Surrogate-model predictions

{"formula": "P63/mmc Ti3AlC2(0001) on Pm-3m TbMg(100)", "xc": "surrogate r²SCAN+rVV10", "separation work [J m⁻²]": 2.9}
{"formula": "rhombohedral B13C2(0001) grown on cubic PrMg(111)", "xc": "surrogate r²SCAN+rVV10", "separation work [J m⁻²]": 4.4}
{"formula": "P21/m NbSe3(10-1) on P4/mmm K2PdCl4(100)", "xc": "surrogate r²SCAN+rVV10", "remark": "this method failed a lab check: work of separation", "separation work [J m⁻²]": 0.2}
{"formula": "cubic Cu3Au(110) grown on tetragonal Hf3Te2(001)", "xc": "surrogate r²SCAN+rVV10", "separation work [J m⁻²]": 1}